Estimates from a network trained on simulations for known or invented materials

ML-r²SCAN gives B3GeNa (Pa-3) (temperature: 300) an average LTC at room temperature excluding isotope scattering, from r2SCAN Boltzmann transport calculations of 6.0 W/mK.
ML-r2SCAN+rVV10 gives AgF5Te (Pnma) (at T = 300 K) a phonon thermal conductivity of the isotopically pure crystal of 0.70 W/mK.
ML-r2SCAN+rVV10 gives Br4IrORb (C2) (at T = 300 K) a phonon thermal conductivity of the isotopically pure crystal of 0.95 W/mK.
ML-r2SCAN+U predicts that NiTi(PO4)2 (P21/m) (at 300 K) has a phonon thermal conductivity of the isotopically pure crystal of 7.4 W/mK.
ML-r²SCAN gives H10K4Mg3 (Cmce) (at T = 300 K) a phonon thermal conductivity of the isotopically pure crystal of 2.92 W/mK.
ML-r²SCAN predicts that Bi3Hg2Li3Mg4S18Si3 (P-1) (at T = 300 K) has a phonon thermal conductivity of the isotopically pure crystal of 0.79 W/mK.
ML-r²SCAN predicts that AsLiZn (P63mc) has an average LTC at room temperature excluding isotope scattering, from r2SCAN Boltzmann transport calculations of 3.22 W/mK.
ML-r²SCAN predicts that Cs5AsP4Se12 (P42/m) has an average LTC at room temperature excluding isotope scattering, from r2SCAN Boltzmann transport calculations of 0.289 W/mK.
ML-r2SCAN+D4 predicts that Rb2YAlNi4Se9 (P212121) has an average LTC at room temperature excluding isotope scattering, from r2SCAN Boltzmann transport calculations of 0.74 W/mK.
ML-r2SCAN+rVV10 predicts that Si3SnTe4Se4 (Fdd2) (at 300 K) has a phonon thermal conductivity of the isotopically pure crystal of 0.50 W/mK.
ML-r²SCAN predicts that MgPTl (P21/m) (temperature: 300) has an average LTC at room temperature excluding isotope scattering, from r2SCAN Boltzmann transport calculations of 1.43 W/mK.
ML-r²SCAN predicts that AsI3O6Zn2 (R-3c) (temperature: 300) has an average LTC at room temperature excluding isotope scattering, from r2SCAN Boltzmann transport calculations of 1.42 W/mK.
ML-r2SCAN+rVV10 predicts that RbNaS (P4/nmm) has an average LTC at room temperature excluding isotope scattering, from r2SCAN Boltzmann transport calculations of 2.03 W/mK.
ML-r²SCAN gives O55P6Te4V4W6 (Pnma) an average LTC at room temperature excluding isotope scattering, from r2SCAN Boltzmann transport calculations of 1.47 W/mK.
ML-r2SCAN+rVV10 predicts that LiSr2BiSe (P21/m) (at 300 K) has a phonon thermal conductivity of the isotopically pure crystal of 1.82 W/mK.
ML-r2SCAN+rVV10 predicts that Ba3In2P4 (Pnnm) (at T = 300 K) has a phonon thermal conductivity of the isotopically pure crystal of 2.20 W/mK.
ML-r²SCAN predicts that FIn4Na5O16Si4 (I-4) (at T = 300 K) has a phonon thermal conductivity of the isotopically pure crystal of 2.00 W/mK.
ML-r²SCAN gives B32Be2MgN34Zr (Ima2) an average LTC at room temperature excluding isotope scattering, from r2SCAN Boltzmann transport calculations of 59 W/mK.
ML-r2SCAN+rVV10 gives CuLaS3 (P21) (at T = 300 K) a phonon thermal conductivity of the isotopically pure crystal of 2.40 W/mK.
ML-r²SCAN predicts that Li5O6Re (C2/m) (at T = 300 K) has a phonon thermal conductivity of the isotopically pure crystal of 3.7 W/mK.
ML-r²SCAN predicts that CaSiSr (Pnma) has an average LTC at room temperature excluding isotope scattering, from r2SCAN Boltzmann transport calculations of 2.55 W/mK.
ML-r²SCAN predicts that F2HfN2Ra2 (P21/c) (at T = 300 K) has a phonon thermal conductivity of the isotopically pure crystal of 1.84 W/mK.
ML-r2SCAN+rVV10 gives Li3NbS4 (P-43m) (at 300 K) a phonon thermal conductivity of the isotopically pure crystal of 2.20 W/mK.
ML-r²SCAN gives Al2GaO9Sc3 (Immm) (at T = 300 K) a phonon thermal conductivity of the isotopically pure crystal of 12.9 W/mK.
ML-r2SCAN+rVV10 predicts that Co2Fe2Fr2S7V (P21) (at T = 300 K) has a phonon thermal conductivity of the isotopically pure crystal of 1.28 W/mK.
ML-r²SCAN gives Al31InN32 (Fmm2) (temperature: 300) an average LTC at room temperature excluding isotope scattering, from r2SCAN Boltzmann transport calculations of 117 W/mK.
ML-r2SCAN+rVV10 predicts that HfS6Te2Zr3 (C2/m) has an average LTC at room temperature excluding isotope scattering, from r2SCAN Boltzmann transport calculations of 5.3 W/mK.
ML-r²SCAN predicts that Cu3Nb3MoRu4Ge4 (R3m) (temperature: 300) has an average LTC at room temperature excluding isotope scattering, from r2SCAN Boltzmann transport calculations of 9.2 W/mK.
ML-r²SCAN predicts that BGaMg2O5 (C2/c) (at T = 300 K) has a phonon thermal conductivity of the isotopically pure crystal of 10.2 W/mK.
ML-r²SCAN predicts that C14H19NO5 (Pc) has an average LTC at room temperature excluding isotope scattering, from r2SCAN Boltzmann transport calculations of 1.24 W/mK.
ML-r2SCAN+rVV10 gives Ba2GaPSn (P21/m) (at T = 300 K) a phonon thermal conductivity of the isotopically pure crystal of 2.03 W/mK.
ML-r2SCAN+rVV10 predicts that AsCl4P3Sr8 (R-3m) (at T = 300 K) has a phonon thermal conductivity of the isotopically pure crystal of 2.00 W/mK.